Machine-learning estimates, not calculations

{"formula": "wurtzite GaN", "case": "Zr on Ga's site next to interstitial F", "xc": "surrogate HSE06", "charge-conserving binding energy for Zr_Ga(+1) + F_i(+1) → Zr_Ga–F_i(+2) [eV]": 0.04}